Learned estimates of DFT results for possibly hypothetical materials (not calculations)

[ML-HSE06] PmAlO3 (Pnma) (remark: 4f levels left out): estimated band gap = 6.3 eV
[ML-HSE06] Ca3Tl2P4 (Pnnm): estimated band gap = 0.8 eV
[ML-HSE06] AgLi2Se4 (Fd-3m): estimated band gap = 0.0 eV
[ML-HSE06] Sr6SbTe2I3 (C2/m): estimated band gap = 0.0 eV
[ML-GW (G0W0 from r2SCAN)] RbAsBr4 (P21): estimated band gap = 4.5 eV
[ML-HSE06] Cs2LiRhH6 (P-3m1): estimated band gap = 4.5 eV
[ML-HSE06] Mg2GaGe2P5 (C2221): estimated band gap = 2.1 eV
[ML-HSE06] Be2IF3 (Cm): estimated band gap = 5.7 eV
[ML-HSE06] Ca6AlFe3O12 (Cm): estimated band gap = 3.3 eV
[ML-HSE06] Th3ZrN3 (I-43m): estimated band gap = 0.0 eV
[ML-HSE06] Cs2PuTi2S6 (C2/m): estimated band gap = 1.0 eV
[ML-HSE06] K3GeOF5 (I4mm): estimated band gap = 5.6 eV